{"formula": "CaCu4Pd", "sg": "I-42d", "xc": "ML-r²SCAN", "bulk modulus [GPa]": 110}
{"formula": "Nb3In/β-Ga2O3 (001) metal-semiconductor junction", "xc": "ML-r²SCAN", "interface energy [J/m²]": -0.10}